Surrogate-model predictions for real and hypothetical materials (not calculations):

At the ML-r²SCAN level, tetragonal Hf₂Pr₂O₅S₂ in I4/mmm shows a reflectivity below the band gap of 0.140. According to ML-r²SCAN+U and PBEsol+U, Al2TaO5 in Pnnm has a reflectivity below the band gap of 0.123. At the ML-r²SCAN level, triclinic AlNaK₂H₆ in P1̄ shows a reflectivity below the band gap of 0.069. At the ML-r²SCAN level, tetragonal ZnAg₂SiSe₄ in I4̄ shows a reflectivity below the band gap of 0.204. At the ML-HSE06 level, monoclinic Cr₂As₂PbSe₄S₇ in C2/m shows a reflectivity below the band gap of 0.245. At the ML-HSE06 level, orthorhombic Nb₃Sr₂KO₁₀ in Pna2₁ shows a reflectivity below the band gap of 0.114. According to ML-HSE06, trigonal AlLaTeO₆ in P312 has a reflectivity below the band gap of 0.087. According to ML-HSE06, cubic ScMgCu₃Se₄ in P4̄3m has a reflectivity below the band gap of 0.180. According to ML-r²SCAN and r²SCAN+rVV10, monoclinic GeBaP in P2₁ has a reflectivity below the band gap of 0.278. At the ML-r²SCAN level, monoclinic PdCaBi₂O₆ in Cc shows a reflectivity below the band gap of 0.207. According to ML-HSE06, MgBe4ZnS6 in P1 has a reflectivity below the band gap of 0.138. At the ML-r²SCAN level, PbZr2GeO8 in P2 shows a reflectivity below the band gap of 0.142.